Estimates, from a fitted model

# ML-estimated bandgap [eV]; ML-estimated average volume per atom [Å³]; ML-estimated formation enthalpy [eV atom⁻¹]; ML-estimated nanoindentation hardness [gigapascals]
BeTe0.94Se0.06 = 2.81 21.9 -0.51 3.87
Ba3Te2Se = 3.14 39.9 -2.13 1.37
CdPd2I4 = 1.75 32.1 -0.48 1.24
BrCl3 = 2.70 28.9 -0.15 0.451
RuSb1.88As0.12 = 0.32 20.8 -0.21 6.0
Ba0.98Mg0.02Te = 3.24 41.7 -2.00 1.13
PdHgSCl = 2.02 22.3 -0.50 0.97
Dy4GaInS9 = 2.59 22.2 -1.81 4.08
Ga1.2Cu0.7Se2.3 = 1.61 22.6 -0.64 3.04
Sb2Se0.54S2.46 = 1.48 24.8 -0.28 0.87
LaAlCuO4 = 2.18 11.26 -2.86 9.5
In0.17Ga0.83As = 1.16 23.5 -0.38 5.9
KEr0.08Sc0.92Se2O6 = 5.19 15.91 -1.98 2.67
Li6NCl3 = 3.47 15.19 -1.41 2.13
Cs3BO2 = 2.82 28.4 -1.56 1.47
Eu3Se8As2 (R-3c, No. 167) = 1.14 26.5 -1.18 1.93
Zn2TeS = 2.54 23.6 -0.79 1.86
MnB2(SO)2 (C2/m, No. 12) = 3.67 13.88 -1.65 5.8
Fe0.97Co0.03Te = 0.59 21.4 -0.13 1.86
YbGd(FeO3)2 = 1.98 11.32 -2.79 10.0
AgTbSnS4 = 1.57 23.0 -1.11 2.48
CsInP2S7 = 2.91 26.6 -0.68 1.56
Lu3MgIn9Se19 = 1.57 26.9 -1.01 2.19
KSrSbO4 = 3.90 16.15 -2.31 3.19